According to ML-r2SCAN, ordered Sr1.5Ba0.5IrO4 in P4mm, no. 99 has a B_0 of 139 GPa.

At the ML-r2SCAN+rVV10 level, Sc2BaSe4 in Pnma, no. 62 shows a B_0 of 63 GPa.

At the ML-r2SCAN level, Hf7Sc4Ga3B7Pt15 in Pm, no. 6 shows a B_0 of 201 GPa.

At the ML-r2SCAN level, Ge3MoN4 in R3m, no. 160 shows a B_0 of 80 GPa.

At the ML-r2SCAN level, HfLi7K7S9 in P3, no. 143 shows a B_0 of 27.4 GPa.

According to ML-PBEsol, Ta3B2 in P4/mbm, no. 127 has a B_0 of 279 GPa.

According to ML-r2SCAN, Al2AuCu5 in I4/mmm has a B_0 of 150 GPa.

At the ML-r2SCAN+rVV10 level, SrRu2Sn2 in I4/mmm shows a B_0 of 89 GPa.

At the ML-r2SCAN level, Cr13Mn9Y8Si10B4 in R-3m, no. 166 shows a B_0 of 98 GPa.

At the ML-r2SCAN level, Zn3Cs2S4 in P2_1/m, no. 11 shows a B_0 of 30.2 GPa.

At the ML-r2SCAN level, CoLa4Si5O18 in Pm, no. 6 shows a B_0 of 68 GPa.

According to ML-r2SCAN, NbTiHf5SiN6 in P1, no. 1 has a B_0 of 248 GPa.

According to ML-r2SCAN+U, Ta2Ti2BeMgO8 in Cmc2_1, no. 36 has a B_0 of 189 GPa.

At the ML-r2SCAN+U level, Sn3NiLi2O8 in R-3m, no. 166 shows a B_0 of 114 GPa.

According to ML-r2SCAN, ZnCu2Sc in P6_3/mmc, no. 194 has a B_0 of 109 GPa.

At the ML-r2SCAN level, IrMoCa2O6 in R3, no. 146 shows a B_0 of 176 GPa.

At the ML-r2SCAN level, Ru2Al25Ta2Sc3 in P-3m1, no. 164 shows a B_0 of 112 GPa.

According to ML-r2SCAN+rVV10, Au3RhSb2 in P2/m, no. 10 has a B_0 of 122 GPa.

At the ML-r2SCAN level, Al3Th in P6_3/mmc, no. 194 shows a B_0 of 86 GPa.

At the ML-r2SCAN level, ordered Ba0.25Sr1.75TiMnO6 in Pmmm, no. 47 shows a B_0 of 188 GPa.

At the ML-r2SCAN level, Nb12O11 in I4/mmm, no. 139 shows a B_0 of 255 GPa.

At the ML-r2SCAN+rVV10 level, ordered Rb2Zn3Si0.5Ge0.5P4 in I4mm, no. 107 shows a B_0 of 43.4 GPa.

At the ML-r2SCAN level, Sc4SiInTe2 in P2/m, no. 10 shows a B_0 of 67 GPa.

According to ML-r2SCAN+rVV10, Cs4Ac2TiTe4S5 in P-1 has a B_0 of 21.3 GPa.